Machine-learning estimates, not calculations

{"compound": "β-Ga2O3", "system": "Mo on Ga's site next to Ta on Ga's site", "method": "ML-HSE06", "remark": "shallow levels aren't counted", "E(+1/0) − E_VBM [eV]": 3.89}